Estimates, from a fitted model

Columns: ML-estimated hardness [GPa]; ML-estimated polycrystalline shear modulus [gigapascals]; ML-estimated compression modulus [GPa]; ML-estimated point of fusion [kelvin]
Ce0.81La0.19O1.9 (cerium lanthanum oxide), 8.3 77 186 2678
GeRu3, 6.8 104 262 1875
Er4Si0.99Ge0.01C4, 7.9 76 126 2247
GdRh3 intermetallic, 2.70 59 154 1838
Pb0.9Ni0.1O1.968 (lead nickel oxide) (P4_2/mnm, #136), 5.1 47.7 150 1312
Ta0.04Ti0.82Al1.08Pd0.06 intermetallic (P4/mmm, #123), 4.51 71 114 1709
Cu0.0294Pd0.0006As1.94Te2.94, 1.48 18.6 32.4 650
Br2Cd3O2, 1.40 18.3 56 1143
B8Cu5LaOs2Pr2, 12.1 79 152 1699
NdEuCoS3 (neodymium europium cobalt sulfide), 2.88 35.1 61 1565
Pd3C (palladium carbide), 4.50 46.0 177 1389
Pd6Si (palladium silicide), 3.78 53 185 1492
Y2Si0.8Ge0.2O5, 8.4 63 122 2186
AgBaNdS3 (silver barium neodymium sulfide), 2.25 28.7 54 1547
Cd0.08Sr0.92Si2S5, 2.71 18.6 36.5 1202
Gd2Ga, 2.34 29.5 52 1424
Ce2CuAg2Sn3 intermetallic, 3.05 33.6 72 1333
AsCs2K4Sb3Te, 1.07 7.4 14.4 946
CeBFe3, 8.4 65 144 1523
Ti0.738Cl0.082Ta0.1Al1.08, 5.1 75 114 1744
Ti0.3Ta0.7B, 28.2 219 275 3336
Fe0.99Cs0.01N (iron cesium nitride) (Pnma, #62), 6.7 68 182 1687
HoCrB4, 24.9 198 218 2474
LaMg2Sb2 (lanthanum magnesium antimonide), 3.12 29.8 45.2 1596